Surrogate-model predictions

[estimated HSE06 hybrid DFT] Si2N2O [Cmc21], F on O's site next to Ni on Si's site (remark: shallow levels aren't counted): E(0/1-) - E_VBM = 1.78 eV
[estimated HSE06 hybrid DFT] sapphire (Al₂O₃), complex of Li incorporated on the Al sublattice and C in an interstitial position (Li(Al)–Cᵢ): binding energy (neutral defects, > 0 is attractive) = 6.65 eV
[estimated r2SCAN meta-GGA] diamond-cubic C [Fd3̄m], interstitial Ga (Gaᵢ) diffusion, charge state +3: migration barrier = 2.43 eV
[surrogate HSE06 hybrid DFT] monoclinic ZrO2 [P21/c], Ta on Zr's site next to Ta on Zr's site: binding energy ((Ta(Zr)–Ta(Zr))• from Ta(Zr)× + Ta(Zr)•, > 0 is attractive) = 0.11 eV
[ML-estimated HSE06 hybrid DFT] HfO2 [Pca21], N on O's site next to interstitial Ni (remark: shallow levels aren't counted): E(1-/3-) - E_VBM = 5.58 eV
[estimated HSE06 hybrid DFT] A-type La₂O₃, complex of Al incorporated on the La sublattice and O on the La site (Al(La)–O(La)) (remark: shallow levels aren't counted): E(3-/5-) - E_VBM = 4.24 eV
[ML-estimated HSE06 hybrid DFT] AlAs, complex of a vacancy on the As sublattice and H in an interstitial position (V(As)–Hᵢ): binding energy ((V(As)–Hᵢ)′ from V(As)× + Hᵢ′, > 0 is attractive) = 1.53 eV
[estimated HSE06 hybrid DFT] alpha-quartz SiO2 [P3221], Ge on Si's site next to interstitial Fe: binding energy (neutral defects, > 0 is attractive) = 0.49 eV
[ML-estimated HSE06 hybrid DFT] SeZn, interstitial C (Cᵢ) diffusion, charge state 0: migration barrier = 1.1 eV
[estimated HSE06 hybrid DFT] 4H-CSi, complex of S incorporated on the C sublattice and Cu in an interstitial position (S(C)–Cuᵢ) (remark: shallow levels aren't counted): E(3+/1+) - E_VBM = 1.48 eV
[estimated HSE06 hybrid DFT] AlN, complex of B incorporated on the Al sublattice and In incorporated on the Al sublattice (B(Al)–In(Al)): binding energy ((B(Al)–In(Al))• from B(Al)• + In(Al)×, > 0 is attractive) = 0.28 eV
[ML-r2SCAN meta-GGA] Si [Fd-3m], Ag migration by the vacancy mechanism, diamond-cubic, on Si's site, paired with a vacancy of Si, charge +1: migration barrier = 1.46 eV
[estimated HSE06 hybrid DFT] zinc blende Si₀.₅Ge₀.₅ [F4̄3m], complex of N incorporated on the Ge sublattice and a vacancy on the Si sublattice (N(Ge)–V(Si)), ordered alloy phase: binding energy (neutral defects, > 0 is attractive) = 1.7 eV
[ML-estimated HSE06 hybrid DFT] CaF2 [Fm-3m], O on F's site next to Sb on Ca's site (remark: shallow levels aren't counted): E(2-/4-) - E_VBM = 9.19 eV
[surrogate HSE06 hybrid DFT] α-quartz GeO₂, complex of Ga incorporated on the Ge sublattice and Sr incorporated on the Ge sublattice (Ga(Ge)–Sr(Ge)) (remark: shallow levels aren't counted): E(1-/2-) - E_VBM = 3.1 eV
[surrogate HSE06 hybrid DFT] 2H-MoS₂ [P6₃/mmc], complex of C incorporated on the Mo sublattice and Hf incorporated on the Mo sublattice (C(Mo)–Hf(Mo)): binding energy ((C(Mo)–Hf(Mo))′ from C(Mo)× + Hf(Mo)′, > 0 is attractive) = 0.85 eV
[ML-predicted HSE06 hybrid DFT] bixbyite In₂O₃, complex of Ca incorporated on the In sublattice and a vacancy on the O sublattice (Ca(In)–V(O)) (remark: shallow levels aren't counted): E(2+/1+) - E_VBM = 0.07 eV
[ML-HSE06 hybrid DFT] rhombohedral LiO₃Ta [R3c], O-vacancy-assisted migration of O-site Se, charge state +2: migration barrier = 2.29 eV
[ML-estimated r2SCAN meta-GGA] ordered zinc blende In₀.₅Ga₀.₅As [P4̄m2], interstitial Co (Coᵢ) diffusion, charge state 0: migration barrier = 0.26 eV
[ML-estimated r2SCAN meta-GGA] TaN [P-6m2], Hf migration by the vacancy mechanism, WC-type, on N's site, paired with a vacancy of N: migration barrier = 4.74 eV
[estimated HSE06 hybrid DFT] bixbyite O₃Y₂, complex of S incorporated on the O sublattice and Zn incorporated on the Y sublattice (S(O)–Zn(Y)) (remark: shallow levels aren't counted): E(3+/1+) - E_VBM = 1.57 eV
[surrogate HSE06 hybrid DFT] InGaZnO4 [P2/m], Ta on Zn's site next to W on In's site, an ordered alloy (remark: shallow levels aren't counted): E(6+/5+) - E_VBM = 1.59 eV
[ML-estimated HSE06 hybrid DFT] antiferrodistortive O₃SrTi, complex of B incorporated on the Ti sublattice and In incorporated on the Sr sublattice (B(Ti)–In(Sr)) (remark: shallow levels aren't counted): E(2+/1+) - E_VBM = 0.54 eV
[estimated HSE06 hybrid DFT] anatase (O₂Ti), complex of Hf incorporated on the Ti sublattice and a vacancy on the Ti sublattice (Hf(Ti)–V(Ti)): binding energy (EF at the CBM, > 0 is attractive) = 0.08 eV